{"compound": "Pt(001) on Sr-ended SrMoO3(001) (cubic perovskite structure)", "method": "ML-r2SCAN+rVV10", "remark": "this method failed a lab check", "contact angle [deg]": 99}
{"compound": "La3Ge2Si4", "space_group": "C2/m", "method": "ML-r2SCAN meta-GGA", "imaginary part of the interband dielectric function at 0.5 eV": 70}
{"compound": "Sc2CrSbO7", "space_group": "Imma", "method": "ML-r2SCAN meta-GGA", "magnetisation μ_0M [T]": 0.281}
{"compound": "Zn2Sc3CrO8", "space_group": "R-3m", "method": "ML-r2SCAN+U shifted to the HSE06 gap", "ideal solar cell efficiency for a 0.5 μm thick absorber with direct absorption only [%]": 0.0}
{"compound": "Ag2SiSeS2", "space_group": "Cmc2_1", "system": "at 300 K", "method": "ML-r2SCAN meta-GGA", "phonon frequency at which cumulative κ_lat reaches 90% of the total [1/cm]": 147}
{"compound": "ZrSi2N4", "space_group": "Pbca", "method": "ML-r2SCAN shifted to the HSE06 gap", "direct absorption onset at α = 10 μm⁻¹ [eV]": 4.23}
{"compound": "ZnBe5O6", "space_group": "P31m", "method": "ML-r2SCAN meta-GGA", "cohesive energy [eV atom⁻¹]": 5.84}
{"compound": "NbCa6Ga", "space_group": "P4/mmm", "method": "ML-r2SCAN meta-GGA", "reflectance at 633 nm [%]": 63.3}
{"compound": "Mg2ZrSnO6 (magnesium zirconium tin oxide)", "space_group": "R3", "method": "ML-r2SCAN meta-GGA", "K [GPa]": 171}
{"compound": "Mg-Zr-Sr compound Mg3ZrSr4", "space_group": "P4/mmm", "method": "ML-r2SCAN meta-GGA", "volume [Å^3/atom]": 36.8}
{"compound": "BaP2F12", "space_group": "P-1", "method": "ML-r2SCAN+rVV10", "predicted band gap volume deformation potential [eV]": -2.40}
{"compound": "KBa12Si4O18(SO4)2F", "space_group": "R-3m", "system": "at 300 K", "method": "ML-r2SCAN meta-GGA", "phonon frequency at which cumulative κ_lat reaches 50% of the total [1/cm]": 39.3}